Estimates for ideal, clean interfaces

Formula	Method	Remark	Result
fcc Ac(111) with a cubic Pd3Sn(110) overlayer	ML-predicted r2SCAN+rVV10	-	work per unit area to separate the interface into two free surfaces 3.38 J m⁻²
Fm-3m Rh(100) on C2/m Gd3BiO3(100)	ML-predicted r2SCAN+rVV10	this method failed a lab check: work of separation	work per unit area to separate the interface into two free surfaces 2.99 J m⁻²
tetragonal CdSnAs2(100) with a cubic TiRu(100) overlayer	ML-predicted r2SCAN+rVV10	this method failed a lab check: work of separation	work per unit area to separate the interface into two free surfaces 2.79 J m⁻²
W(110) on Sr-ended SrHfO3(010) (orthorhombic perovskite structure)	ML-predicted r2SCAN+rVV10	this method failed a lab check: a work of adhesion's change between two substrates	reversible work per unit area to separate the interface into two free surfaces 1.23 J m⁻²
rhombohedral LaCuO3(11-20) with a tetragonal TiGa3(112) overlayer	ML-predicted r2SCAN+rVV10	-	work per unit area to separate the interface into two free surfaces 3.45 J m⁻²
cubic GeTe(111) with a hexagonal GaS(0001) overlayer	ML-predicted r2SCAN+rVV10	-	work per unit area to separate the interface into two free surfaces 0.23 J m⁻²
monoclinic NbAs2(10-1) with a tetragonal Ta3B2(110) overlayer	ML-predicted r2SCAN+rVV10	-	work per unit area to separate the interface into two free surfaces 4.11 J m⁻²
rhombohedral NaBiO3(0001) with a fcc Al(111) overlayer	ML-predicted r2SCAN+rVV10	this method failed a lab check: work of separation	work per unit area to separate the interface into two free surfaces 5.94 J m⁻²
C2/m NbAs2(20-1) on P42/ncm AuBr(001)	ML-predicted r2SCAN+rVV10	this method failed a lab check: work of separation	work per unit area to separate the interface into two free surfaces 0.3 J m⁻²
In(101) coating on Ti-terminated Ti5Si3(10−11)	ML-predicted r2SCAN+rVV10	this method has passed no lab check, and failed one on pairs that react	reversible work per unit area to separate the interface into two free surfaces 2.44 J m⁻²
pyrite-type CuS2(110) with a cubic LuPd(110) overlayer	ML-predicted r2SCAN+rVV10	-	work per unit area to separate the interface into two free surfaces 3.75 J m⁻²
tetragonal Sr4As2O(101) with a cubic CeO2(111) overlayer	ML-predicted r2SCAN+rVV10	-	work per unit area to separate the interface into two free surfaces 0.81 J m⁻²